Compound  Symmetry  Case  Method  Remark  Result
Mg1 O12 Si2 Te2 Zn1  P-3  -  ML-r2SCAN+U  -  shear modulus 77 GPa
melt-quenched amorphous gallium-germanium-tellurium-selenium (20 at.% Ga, 43 at.% Ge, 11 at.% Te and 26 at.% Se)  -  -  ML-r2SCAN+D3  a learned potential made the glass  estimated band gap excluding tail states 1.38 eV
β-Al0.25In0.25Ga1.5O3/β-Al0.75In0.5Ga0.75O3 on β-Al1.5In0.25Ga0.25O3(−201)  -  -  an ML model of a dielectric-dependent hybrid + SOC  this method failed a lab check  hole barrier from β-Al0.25In0.25Ga1.5O3 into β-Al0.75In0.5Ga0.75O3 -0.19 eV
Au1 Er4 Pt1 S2  P2/m  -  ML-r2SCAN+rVV10  -  shear modulus 44.1 GPa
interface of Ba0.5Pb0.5Zr0.5Sn0.5O3 with KTaO3 on a (001) KTa0.5Nb0.5O3 substrate  -  -  an ML model of a dielectric-dependent hybrid + SOC  this method failed a lab check  electron barrier from Ba0.5Pb0.5Zr0.5Sn0.5O3 into KTaO3 -1.03 eV
Cu1 I1 P4  P21  temperature: 300  ML-r2SCAN+rVV10  -  average lattice thermal conductivity κ_L at 300 K without isotope scattering (Boltzmann transport equation, r2SCAN) 2.97 W m-1 K-1
I4/mcm CuAl2(110) on top of Pnma YScO3(001)  -  -  ML-r2SCAN+rVV10 with HSE06 band edges  this method failed a lab check  n-type Schottky barrier 2.45 eV
a-Al2O3 with a Ti3V overlayer  -  -  ML-r2SCAN  a learned potential made the glass  unrelaxed interfacial separation energy per unit area 4.07 J m-2
Im-3m Cr(100) on top of C2/m In2Ge2O7(010)  -  -  ML-r2SCAN+rVV10 with HSE06 band edges  this method failed a lab check  n-type Schottky barrier 0.02 eV
Mg1 N3 Pr2  C2/c  -  ML-r2SCAN  -  shear modulus 61 GPa
melt-quenched amorphous gallium-antimony-selenium-sulfur (22 at.% Ga, 29 at.% Sb, 20 at.% Se and 29 at.% S)  -  -  ML-r2SCAN+rVV10  a learned potential made the glass  mass density (ρ) 4.66 g/cc
C5H10Cl4N3O2P3(1-10)  P-1  from the bulk band edges  ML-HSE06  -  ionization potential (IP) 7.19 eV
In1 N1 Y2 Zr1  P4/mmm  Vac_N (q = 0) defect, μ_N at the N-rich limit  ML-r2SCAN  -  E_f 4.41 eV
Ti5Sn3 on top of Si(111), with Er segregation  -  -  ML-r2SCAN with HSE06 band edges  this method failed a lab check; 4f levels left out  n-type Schottky barrier 0.21 eV
trigonal K2GeF6  -  S_F defect  ML-HSE06  further charges may be stable  (0/+1) CTL above the VBM 3.63 eV
Hg1 O6 Zn5  C2/m  temp. 300 K  ML-r2SCAN  -  lattice thermal conductivity κ_pure of isotopically pure material 3.17 W m-1 K-1
Cd1 Cu4 Hg1 O6  C2/c  -  ML-HSE06  -  estimated band-gap energy 2.40 eV
Cr(110)–La-terminated La2SiO5(010) (X1 oxyorthosilicate structure) interface  -  -  ML-r2SCAN+rVV10 with HSE06 band edges  -  n-type Schottky barrier 1.93 eV
amorphous Y0.6Ca0.4O1.3 on GaP  -  -  ML-r2SCAN with hybrid band edges  a learned potential made the glass; this method failed a lab check  electron barrier height 1.02 eV
a-HfSiO4 with a largely disordered Ca3Mo overlayer  -  -  ML-r2SCAN  a learned potential made the glass  unrelaxed interfacial separation energy per unit area 3.22 J m-2
PdRu  Pmma  Pd migration by the vacancy mechanism, path: the easiest  ML-r2SCAN on a learned potential's paths  -  migration barrier 1.16 eV
melt-quenched amorphous Sn14.5Zn10.4Mg10Si5.2O59.8  -  -  ML-r2SCAN+rVV10  a learned potential made the glass  mass density (ρ) 5.12 g/cc
amorphous As9Ge6S85  -  -  ML-r2SCAN+rVV10  a learned potential made the glass  formation energy per atom (E_form) -0.01 eV per atom
Cr1 In2 S6 Sc1  R3  -  ML-r2SCAN  -  effective mass (holes) 1.75 m_0